crystal & space group & theory & result \\
\hline
C12H13CdNO6Cr2 & P21 & ML-r2SCAN+rVV10 & estimated V(∂E$_{g}$^dir/∂V) 0.4 eV \\
FrCsBa5In2Ge2Te6 & I422 & ML-r2SCAN+rVV10 shifted to the HSE06 gap & real part of the refractive index at 589 nm with the electric field perpendicular to c 3.4 \\